Estimates, from a fitted model

For each compound: ML-estimated thermal conductivity [W/(m K)]; ML-estimated volume per atom V₀ [Å³]; ML-estimated Debye temperature [kelvin]; ML-estimated formation enthalpy per atom [eV atom⁻¹]; ML-estimated compression modulus [gigapascals]
ScAgTe₂, 1.00 26.8 184 -0.9 47
BeAl₁.₉₇Cr₀.₀₃O₄, 26.8 8.20 1039 -3.4 240
Al₀.₅LiSi₀.₅ [#227], 4.71 15.97 515 -0.27 50
SrBiCoS3F, 0.91 20.9 237 -1.4 48
Co₀.₆Ir₀.₄B, 7.1 8.75 484 -0.30 310
Be₃BiIO₄, 2.66 14.80 326 -2.2 62
Cr5Si2P, 6.4 12.07 610 -0.42 170
NaOsBi, 6.4 22.7 179 0.03 56
Ag₀.₉₅Al₀.₀₅BiSeO, 0.56 19.02 210 -0.71 76
Ba₅LiSb₂, 0.64 41.9 140 -0.77 20
CsRb2SbI6, 0.276 47.9 101 -1.1 10
MgAsSe₃, 1.87 24.4 211 -0.63 32
SrMn₁.₆Fe₀.₄As₂, 2.90 21.9 262 -0.75 51
RbMnTe1.98Ni0.02, 2.06 34.9 139 -0.72 21
Cu₃NbS₃.₉₃Se₀.₀₇, 3.82 20.4 289 -0.71 43
Rb₂Si₄O₉, 2.72 13.20 540 -3.0 90